Machine-learning estimates, not calculations

monoclinic HfO2 (P21/c), Be on Hf's site next to interstitial O; ML-predicted HSE06 hybrid DFT; association energy for neutral defects (energy cost of separating the pair): 1.93 eV
bixbyite indium sesquioxide (Ia-3, cubic), F_i–Be_i complex; ML-HSE06 hybrid DFT; association energy for (Be_i–F_i)^{+1} formed from Be_i^{+2} + F_i^{-1} (energy cost of separating the pair): 1.24 eV
monoclinic zirconium oxide, C_i–N_O complex; ML-HSE06 hybrid DFT; association energy for (N_O–C_i)^{+1} formed from N_O^{-1} + C_i^{+2} (energy cost of separating the pair): 1.98 eV
4H-SiC (P63mc), Ti on Si's site next to interstitial Li; estimated HSE06 hybrid DFT; association energy for (Ti_Si–Li_i)^{+1} formed from Ti_Si^{0} + Li_i^{+1} (energy cost of separating the pair): 0.48 eV
quartz (silicon(IV) oxide) (P3221, trigonal), Lu_Si–B_Si complex; estimated HSE06 hybrid DFT; association energy for neutral defects (energy cost of separating the pair): 1.71 eV
beta-gallia (C2/m, monoclinic), K_i–C_Ga complex; estimated HSE06 hybrid DFT; association energy for neutral defects (energy cost of separating the pair): 0.81 eV
α-aluminium oxide (R-3c, rhombohedral), Mn_i–Cu_Al complex; ML-estimated HSE06 hybrid DFT; association energy for (Cu_Al–Mn_i)^{+3} formed from Cu_Al^{0} + Mn_i^{+3} (energy cost of separating the pair): 1.93 eV